crystal; space group; theory; distance to the next valence band [eV]
Pt1 S4 Sr2; No. 14; ML-r2SCAN+rVV10; 0.002
H13C17IN6O11; No. 62; ML-r2SCAN+rVV10; 0.000
Cr1 I1 S1; No. 216; ML-r²SCAN; 0.005
Ge7 P12 Sr1; No. 117; ML-r²SCAN; 0.016
Mg2 N4 Ta1 Y1; No. 31; ML-r²SCAN; 0.023
Ga3 Nb3 O25 Pb5 Sr8; No. 156; ML-r²SCAN; 0.018
H10 Si10 Te8; No. 2; ML-r2SCAN+rVV10; 0.157
Bi3 Mg2 Nb3 Te14; No. 166; ML-r²SCAN; 0.012
Sb14H10ClAs; P21; ML-r2SCAN+rVV10; 0.030
B3 Ba1 Na1 O6; No. 20; ML-r²SCAN; 0.013
Ba2 O7 Zr2; No. 92; ML-r²SCAN; 0.000
Ag1 Bi3 Br2 O4; No. 38; ML-r²SCAN; 0.217
Li3GaRh2O6; C2/m; ML-r²SCAN; 0.034
Fr2ThAl2In2Hg4Br14; R-3; ML-r2SCAN+rVV10; 0.659
Ag1 Mg1 Na1 Se2; No. 119; ML-r2SCAN+rVV10; 0.232
H24C16SeN14O3; No. 1; ML-r2SCAN+rVV10; 0.350
Al2 Co1 Se4; No. 111; ML-r2SCAN+rVV10; 0.022
Bi1 I5 Li2 O15; No. 39; ML-r²SCAN; 0.010
Cl4 Hg2 In1 Sb1; No. 8; ML-r2SCAN+rVV10; 1.286
K2 N1 O4 Rb1; No. 121; ML-r²SCAN; 0.006
RbCuGe7Cl28F4; C2/m; ML-r²SCAN; 0.023
ZnThN2; R-3m; ML-r²SCAN; 0.061
Ba1 La2 S4; No. 62; ML-r2SCAN+rVV10; 0.000
Ba2 Sn1 Te4; No. 14; ML-r2SCAN+rVV10; 0.018
ordered Zn3Mo0.5W0.5O6; No. 164; ML-r²SCAN; 0.009
Cs1 Li1 O2 Sr1; No. 12; ML-r²SCAN; 0.006
TlCl2; R3c; ML-r2SCAN+rVV10; 0.084
In2 P1 Te1; No. 5; ML-r2SCAN+rVV10; 0.443
Rb4(SH)2Se; I4/mmm; ML-r2SCAN+rVV10; 0.003
F12 Ga1 Na2 Rb4 Rh1; No. 2; ML-r²SCAN; 0.000
Cl6 Mg1 Pb2; No. 12; ML-r2SCAN+rVV10; 0.060
Hf1 O6 Ra1 Sn1 Sr1; No. 216; ML-r²SCAN; 0.000